Estimates, from a fitted model

Columns: ML-estimated formation enthalpy [eV/atom]; ML-estimated volume per atom [Å³]; ML-estimated shear modulus [GPa]; ML-estimated temperature of fusion [K]; ML-estimated Debye temperature θ_D [K]
AuIn (P63/mmc): -0.26 21 21.4 780 160
Rh3N: 0.12 11.9 103 1600 400
NaBrF2O2: -1.1 15.4 12.0 480 250
KMgBr3: -1.9 29 11.1 790 190
In3SbO7 (P-1): -1.8 12.0 73 1900 430
B2F5: -2.8 13.8 5.00 190 200
SrTaB2: -0.38 17.4 58 2100 340
LaSm: -0.04 35 17.6 1300 150
Ga4Fe3As6Pb2S20: -0.50 22 17.6 960 240
Sc3Cd3As5: -0.8 22 34.4 1500 260
KCd2 (P6/mmm): -0.12 31 8.4 630 150
GeCu: 0.00 15.1 45.8 730 330
FeIn2K2Se5: -0.9 29 10.8 1000 170
Eu3Zr3As2O2F27: -3.4 15.0 20.3 900 270
SrBeCl4 (P21/c): -2.3 25 12.0 820 240
La15GeAg3Te25: -1.5 31 24.6 1600 200